ML estimates for real and hypothetical materials (not calculations).

Calculations on InP with an a-Hf0.9Si0.1O2 overlayer with ML-r2SCAN with hybrid band edges (remark: a learned potential made the glass; this method failed a lab check) yield a conduction band offset (barrier for electrons) of 2.80 eV.

Calculations on KBa2MgHf3TaO12 (space group P1) with ML-hybrid DFT (HSE06) yield an estimated band-gap energy of 4.76 eV.

With ML-DFT (PBEsol), we obtain for Nb4Sn2CN (space group Cm) a compression modulus of 171 GPa.

Calculations on the (110) surface of Sc4Ge3O12 (space group I-43d) with ML-DFT (r2SCAN) yield an ionization energy of 7.12 eV.

With ML-r2SCAN with HSE06 band edges, we obtain for Fe_Rh in CdRh2Se4 (space group Fd-3m) (in the growth that favours it most) (remark: further charges may be stable) a defect formation energy at mid-gap of 0.57 eV.

Calculations on 1L MoS2 on a ZrC(100) electrode with ML-r2SCAN+rVV10 yield an unrelaxed work of separation W_sep of 0.58 J/m².

Calculations on KMnBr4 (space group P1) with ML-r2SCAN+U+rVV10 yield an effective mass of a hole (m*h) of 3.7 mₑ.

With ML-DFT (r2SCAN), we obtain for MnNi3Au9 (space group P-3m1) an estimated band-gap energy of 0.00 eV.

Calculations on the VN–InAlP2(001) interface with ML-DFT (r2SCAN) yield a specific interface energy γi of 0.74 J/m².

With ML-hybrid DFT (HSE06), we obtain for the Sr3BiGaO6(111) surface (space group P21/c) (from the bulk band edges) an ionization energy of 4.42 eV.

Calculations on a-SiO2/GeO_x/a-HfO2 (3.6×10¹⁴ Ge atoms/cm² in the interlayer) with ML-DFT (r2SCAN) (remark: a learned potential made the glass; this method failed a lab check; the HfO2 is largely crystalline) yield a threshold-voltage change (ΔVTH) of -0.060 V.

Calculations on the (210) surface of Sc2Ir6B (space group Fm-3m) with ML-DFT (r2SCAN) yield a surface energy σ of 2.85 J/m².

With ML-DFT (r2SCAN), we obtain for CoNiB2 (space group I41md) an estimated band-gap energy of 0.00 eV.

With ML-DFT (r2SCAN), we obtain for Zr2Ti6Ru2N5 (space group I-43m) a shear modulus of 123 GPa.

Calculations on Mg3ZrPd4 (space group P4/mmm) with ML-hybrid DFT (HSE06) yield an estimated band-gap energy of 0.00 eV.

With ML-r2SCAN+rVV10, we obtain for amorphous Zn11.7Sn10.5In9.3Al8.9O59.8 (remark: a learned potential made the glass) a per-atom formation energy of -2.03 eV/atom.

With ML-r2SCAN+U, with HSE06's ε∞, we obtain for Li2CoV2O7 (space group P-421m) a static relative permittivity of 6.6.

Calculations on Y3HoP4 (space group Cmmm) with ML-DFT (r2SCAN) yield a compression modulus of 91 GPa.

Calculations on the BaPb2Hf2S7(010) surface (space group Cmc21) with ML-DFT (r2SCAN) yield an ionization energy of 5.45 eV.

With ML-DFT (r2SCAN), we obtain for V_N^{×} in titanium(III) nitride (space group Fm-3m) (N-rich) a formation enthalpy of 3.23 eV.

Calculations on P42/mnm TaO2(110) on C2/m Ca3V2O8(100) with ML-r2SCAN+rVV10 (remark: this method failed a lab check) yield a separation work of 1.52 J/m².

With ML-r2SCAN with HSE06 band edges, we obtain for Sn_Bi in Sr2Bi2O7 (space group Imma) (remark: further charges may be stable) an E(+1/0) - E_VBM of 0.53 eV.

Calculations on the ZnSe1−xTex (x = 0.5625)/InP heterojunction, (001) orientation, at the in-plane lattice constant of GaSb with ML-HSE06+SOC (remark: this method failed a lab check) yield a conduction band offset (InP relative to ZnSe0.4375Te0.5625) of -0.64 eV.

With ML-r2SCAN+rVV10, we obtain for HgAs2F12 (space group P-1) an effective mass of a hole (m*h) of 16.4 mₑ.

With ML-DFT (r2SCAN), we obtain for Ni3Os9S32 (space group R-3) (remark: without LO-TO splitting) a top zone-centre optical mode of 463 cm⁻¹.

With ML-r2SCAN with hybrid band edges, we obtain for GaN with an a-Y0.6Al0.4O1.5 overlayer (remark: a learned potential made the glass; this method failed a lab check) a conduction band offset (barrier for electrons) of 1.79 eV.

With ML-hybrid DFT (HSE06), we obtain for Ca6Fe3Bi2SbO18 (space group Fm-3m) an electronic dielectric constant of 4.68.

Calculations on the ZrW2–Ga2AsSb(001) interface with ML-r2SCAN with HSE06 band edges (remark: this method failed a lab check) yield an Ec − EF at the interface of 0.05 eV.

With ML-r2SCAN+rVV10, we obtain for Au2PdSe16 (space group P-4b2) an effective mass of electrons of 0.65 mₑ.

With ML-DFT (r2SCAN), we obtain for one magnesium and one germanium atom with their lattice sites swapped in MgGe (space group Cmcm) (charge: 0) a formation energy of a close antisite pair of 1.85 eV.

Calculations on the TiIr(100) surface (space group Fm-3m) with ML-DFT (r2SCAN) yield an adsorption energy E_ads of H at the r2SCAN level of -0.62 eV.

With ML-DFT (r2SCAN), we obtain for Ca2RhIr3Sn4 (space group P-4m2) a shear modulus of 25.1 GPa.